Compound; Symmetry; Theory; Hole mass [m_0]
C16H30NiO6; #2; ML-r2SCAN+rVV10; 16.9
Lu4MgAl6O16; #12; ML-r²SCAN; 4.1
C12H16O5; #2; ML-r2SCAN+rVV10; 10.1
MgZnCu2F10; #87; ML-r²SCAN; 8.6
Na3In3HfSe8; C2/m; ML-r²SCAN; 0.78
NaNiF5; P212121; ML-r²SCAN; 15.4
AgMo2(PO4)3; C2; ML-r2SCAN+U; 8.3
Rb2MgCr2O8·2H2O; #2; ML-r²SCAN; 7.3
Na2Tm2SbS6; #12; ML-r²SCAN; 4.0
AgAlCl4; #15; ML-r2SCAN+rVV10; 4.8
C4H2CsN3O4; #1; ML-r²SCAN; 11.7
Na2SnPdF6; #1; ML-r²SCAN; 7.5
Tl7Sc9O24; R-3; ML-r²SCAN; 3.3
C24H32FeCl2O10; #2; ML-r2SCAN+rVV10; 35
AlSiAs3; Pnma; ML-r²SCAN; 0.35
LiAlTeSe; Cc; ML-r2SCAN+rVV10; 0.87
BaSrMgSbAs; #36; ML-HSE06 with spin–orbit coupling; 0.48
NaCuThSe2S; #63; ML-r2SCAN+rVV10; 1.61
Gd7NbI12; #148; ML-r2SCAN+rVV10; 2.46
K3Sr3AlP4; #186; ML-r2SCAN+rVV10; 0.99
BiGa2IrO8; #65; ML-r²SCAN; 3.5
ZnH2Se2O8; #14; ML-r²SCAN; 5.7
BaIn9Ga4CuF24; #146; ML-r²SCAN; 14.1
RbPSeS2; #71; ML-r2SCAN+rVV10; 1.27